Within ML-DD-RSH-CAM, a F atom occupying an O lattice site in C16H12K2O6 [P21/c] (remark: further charges may be stable) is found to have a (+1/0) defect level above the top of the valence band of 3.89 eV. Within ML-hybrid DFT (HSE06), Ge on In's site in Cu2HgIn2S5 [Cm] (remark: further charges may be stable) is found to have a (+1/0) defect level above the top of the valence band of 0.71 eV. Within ML-hybrid DFT (HSE06), a Se vacancy in Li4Cu2Te2Se [P-3m1] (remark: further charges may be stable) is found to have a (+1/0) defect level above the top of the valence band of 0.62 eV. A P atom occupying an As lattice site in MgGeAs2 (magnesium germanium arsenide) [I-42d] was studied in ML-r²SCAN with HSE06 band edges (remark: further charges may be stable), where its (+1/0) defect level above the top of the valence band equals 0.01 eV. Within ML-DD-RSH-CAM, a Sn atom occupying an In lattice site in AgInSe2 (silver indium diselenide) [I-42d] (remark: further charges may be stable) is found to have a (+1/0) defect level above the top of the valence band of 1.28 eV. Al on C's site in Be2C [Fm-3m] was studied in ML-r²SCAN with HSE06 band edges (remark: further charges may be stable), where its (+1/0) defect level above the top of the valence band equals 1.00 eV. Within ML-r²SCAN+rVV10 with HSE06 band edges, a Mg vacancy in ordered Rb0.5K0.5MgAs [P4mm] (remark: further charges may be stable) is found to have a (+1/0) defect level above the top of the valence band of 0.17 eV. Sb on Se's site in Cs2Pt3Se4 [Fmmm] was studied in ML-hybrid DFT (HSE06) (remark: further charges may be stable), where its (+1/0) defect level above the top of the valence band equals 0.22 eV. Ag on Cd's site in MgCdSe2 [P3m1] was studied in ML-DD-RSH-CAM (remark: further charges may be stable), where its (+1/0) defect level above the top of the valence band equals 0.44 eV. A Li atom occupying a Zn lattice site in Ag2ZnSnTe4 [I-4] was studied in ML-DD-RSH-CAM (remark: further charges may be stable), where its (+1/0) defect level above the top of the valence band equals 0.01 eV. Within ML-hybrid DFT (HSE06), a Sb atom occupying a Te lattice site in SiTeS [P21/c] (remark: further charges may be stable) is found to have a (+1/0) defect level above the top of the valence band of 0.58 eV. Within ML-hybrid DFT (HSE06), a Zr antisite on the K site in KInZrSe3 [Cmcm] (remark: further charges may be stable) is found to have a (+1/0) defect level above the top of the valence band of 0.73 eV. Within ML-hybrid DFT (HSE06), Mn on Zn's site in Ba2ZnGe2O7 [P-421m] (remark: further charges may be stable) is found to have a (+1/0) defect level above the top of the valence band of 2.01 eV. Se vacancy in CdBeSe2 [Cm] was studied in ML-r²SCAN with HSE06 band edges (remark: further charges may be stable), where its (+1/0) defect level above the top of the valence band equals 1.00 eV. Within ML-r²SCAN+rVV10 with HSE06 band edges, Cl on Te's site in Rb2Sn3Te4 [Fddd] (remark: further charges may be stable) is found to have a (+1/0) defect level above the top of the valence band of 0.89 eV. Within ML-r²SCAN with HSE06 band edges, a Ga antisite on the S site in Rb3GaCu10S8 [I-42d] (remark: further charges may be stable) is found to have a (+1/0) defect level above the top of the valence band of 0.60 eV. Within ML-DD-RSH-CAM, Hf on Al's site in Al3In9As4S22 [P21] (remark: further charges may be stable) is found to have a (+1/0) defect level above the top of the valence band of 1.70 eV. A Nd atom occupying a Cd lattice site in Mg2CdSe3 [Cc] was studied in ML-r²SCAN+rVV10 with HSE06 band edges (remark: further charges may be stable; 4f levels left out), where its (+1/0) defect level above the top of the valence band equals 2.83 eV. Within ML-r²SCAN with HSE06 band edges, a Si atom occupying a Ga lattice site in AgCd2GaS4 [I-42m] (remark: further charges may be stable) is found to have a (+1/0) defect level above the top of the valence band of 2.07 eV. Within ML-hybrid DFT (HSE06), S on Cr's site in AlCr5S8 [F-43m] (remark: further charges may be stable) is found to have a (+1/0) defect level above the top of the valence band of 0.52 eV. Within ML-hybrid DFT (HSE06), a Mg atom occupying a Ga lattice site in Rh2O3(II)-type gallium(III) oxide (remark: further charges may be stable) is found to have a (+1/0) defect level above the top of the valence band of 0.60 eV. A Mg interstitial in ordered Mg0.25Zn0.75O [Cm] was studied in ML-hybrid DFT (HSE06) (remark: further charges may be stable), where its (+1/0) defect level above the top of the valence band equals 3.03 eV. Within ML-DD-RSH-CAM, interstitial Sc in LaY4Sc3Te12 [P3m1] (remark: further charges may be stable) is found to have a (+1/0) defect level above the top of the valence band of 1.38 eV. Within ML-hybrid DFT (HSE06), a Se antisite on the Te site in ordered CaTe0.25Se0.75 [R3m] (remark: further charges may be stable) is found to have a (+1/0) defect level above the top of the valence band of 0.07 eV. Within ML-r²SCAN with HSE06 band edges, a Cr atom occupying a Cu lattice site in CuAu-ordered copper aluminum sulfide (remark: further charges may be stable) is found to have a (+1/0) defect level above the top of the valence band of 1.11 eV. A F atom occupying an O lattice site in YBi23Ge2O40 [P1] was studied in ML-hybrid DFT (HSE06) (remark: further charges may be stable), where its (+1/0) defect level above the top of the valence band equals 3.30 eV. Within ML-hybrid DFT (HSE06), a Te interstitial in chalcopyrite silver aluminium telluride (remark: further charges may be stable) is found to have a (+1/0) defect level above the top of the valence band of 0.31 eV. An Y atom occupying a N lattice site in Mg2GaPN4 [Pmn21] was studied in ML-r²SCAN with HSE06 band edges (remark: further charges may be stable), where its (+1/0) defect level above the top of the valence band equals 2.76 eV. A C atom occupying a Ge lattice site in GeO2 (germania) [Pbcn] was studied in ML-DD-RSH-CAM (remark: further charges may be stable), where its (+1/0) defect level above the top of the valence band equals 1.78 eV. A Pd interstitial in Na2Bi2Sb2PdO8 [Cmm2] was studied in ML-hybrid DFT (HSE06) (remark: further charges may be stable), where its (+1/0) defect level above the top of the valence band equals 1.08 eV. Within ML-r²SCAN with HSE06 band edges, a F vacancy in BaBrF (barium fluoride bromide) [P4/nmm] (remark: further charges may be stable) is found to have a (+1/0) defect level above the top of the valence band of 4.49 eV.